At the ML-r²SCAN with spin–orbit coupling level, Mn<sub>2</sub>Na<sub>2</sub>O<sub>7</sub>V<sub>2</sub> (P-3, trigonal) shows a valence-band spin-splitting strength α<sub>v</sub> of 0.0000 eV Å.
According to ML-r²SCAN with spin–orbit coupling, Ba<sub>3</sub>N<sub>6</sub>UY<sub>2</sub> (C2/m, monoclinic) has a valence-band spin-splitting strength α<sub>v</sub> of 0.0000 eV Å.
At the ML-r²SCAN with spin–orbit coupling level, Hf<sub>4</sub>N<sub>12</sub>Sr<sub>5</sub>Zn<sub>5</sub> (I222, orthorhombic) shows a valence-band spin-splitting strength α<sub>v</sub> of 0.1112 eV Å.
According to ML-r²SCAN with spin–orbit coupling, C<sub>10</sub>H<sub>12</sub>ClN<sub>3</sub>O<sub>3</sub>S (Cc, monoclinic) has a valence-band spin-splitting strength α<sub>v</sub> of 0.0246 eV Å.
At the ML-r²SCAN with spin–orbit coupling level, Au<sub>4</sub>Br<sub>3</sub>ClCs<sub>8</sub> (I4<sub>1</sub>/a, tetragonal) shows a valence-band spin-splitting strength α<sub>v</sub> of 0.0000 eV Å.
According to ML-r²SCAN with spin–orbit coupling, Ba<sub>3</sub>CdO<sub>8</sub>Si<sub>2</sub> (P-3m1, trigonal) has a valence-band spin-splitting strength α<sub>v</sub> of 0.0000 eV Å.
According to ML-r²SCAN with spin–orbit coupling, I<sub>16</sub>Rb<sub>3</sub>Rh<sub>2</sub>Se<sub>28</sub>Ta<sub>7</sub> (P2, monoclinic) has a valence-band spin-splitting strength α<sub>v</sub> of 0.1440 eV Å.
At the ML-r²SCAN with spin–orbit coupling level, C<sub>6</sub>H<sub>3</sub>CsN<sub>2</sub>O<sub>6</sub> (P-1, triclinic) shows a valence-band spin-splitting strength α<sub>v</sub> of 0.0000 eV Å.
At the ML-r²SCAN with spin–orbit coupling level, Na<sub>2</sub>P<sub>4</sub>S<sub>9</sub>Sb<sub>2</sub>Se<sub>3</sub> (Cccm, orthorhombic) shows a valence-band spin-splitting strength α<sub>v</sub> of 0.0000 eV Å.
At the ML-r²SCAN with spin–orbit coupling level, Ac<sub>2</sub>Ba<sub>7</sub>O<sub>15</sub>Sn<sub>3</sub>Sr<sub>2</sub> (P-1, triclinic) shows a valence-band spin-splitting strength α<sub>v</sub> of 0.0000 eV Å.
According to ML-r²SCAN with spin–orbit coupling, AgPRb<sub>2</sub> (Cmcm, orthorhombic) has a valence-band spin-splitting strength α<sub>v</sub> of 0.0000 eV Å.
According to ML-r²SCAN with spin–orbit coupling, Cs2CaCdF6 (Fm-3m) has a valence-band spin-splitting strength α<sub>v</sub> of 0.0000 eV Å.
According to ML-r²SCAN with spin–orbit coupling, RbKGa2Br8 (R-3) has a valence-band spin-splitting strength α<sub>v</sub> of 0.0000 eV Å.
According to ML-r²SCAN with spin–orbit coupling, P<sub>4</sub>SiSnZn<sub>2</sub> (I-42m, tetragonal) has a valence-band spin-splitting strength α<sub>v</sub> of 0.0829 eV Å.
According to ML-r²SCAN with spin–orbit coupling, CsMo<sub>2</sub>O<sub>8</sub>Y (P-3m1, trigonal) has a valence-band spin-splitting strength α<sub>v</sub> of 0.0000 eV Å.
At the ML-r²SCAN with spin–orbit coupling level, C<sub>14</sub>H<sub>14</sub>Cl<sub>2</sub>N<sub>2</sub>O<sub>4</sub> (P-1, triclinic) shows a valence-band spin-splitting strength α<sub>v</sub> of 0.0000 eV Å.
At the ML-r²SCAN with spin–orbit coupling level, CuF<sub>4</sub>Pt (I4/mcm, tetragonal) shows a valence-band spin-splitting strength α<sub>v</sub> of 0.0000 eV Å.
At the ML-r²SCAN with spin–orbit coupling level, HfO<sub>8</sub>Sn<sub>3</sub> (Immm, orthorhombic) shows a valence-band spin-splitting strength α<sub>v</sub> of 0.0000 eV Å.
According to ML-r²SCAN with spin–orbit coupling, I<sub>7</sub>PoY<sub>3</sub> (P3m1, trigonal) has a valence-band spin-splitting strength α<sub>v</sub> of 0.1838 eV Å.
At the ML-r²SCAN with spin–orbit coupling level, Rb3AlSe3 (P63mc) shows a valence-band spin-splitting strength α<sub>v</sub> of 0.0557 eV Å.
According to ML-r²SCAN with spin–orbit coupling, Ba<sub>6</sub>F<sub>3</sub>NSb<sub>2</sub> (P3, trigonal) has a valence-band spin-splitting strength α<sub>v</sub> of 0.1183 eV Å.
At the ML-r²SCAN with spin–orbit coupling level, Li2MgH4 (P4122) shows a valence-band spin-splitting strength α<sub>v</sub> of 0.0461 eV Å.
At the ML-r²SCAN with spin–orbit coupling level, La6P3Se4Br (Pnma) shows a valence-band spin-splitting strength α<sub>v</sub> of 0.0000 eV Å.
At the ML-r²SCAN with spin–orbit coupling level, C14H26Br4Hg2Ge2O4P2S2 (P-1) shows a valence-band spin-splitting strength α<sub>v</sub> of 0.0000 eV Å.